## Ba4TiSn3N8 in R3
ML-r2SCAN results
c-axis electron effective mass: 0.4 m_e

## CsAs in P21/c
ML-r2SCAN+rVV10 results
estimated minimum direct band gap: 1.0 eV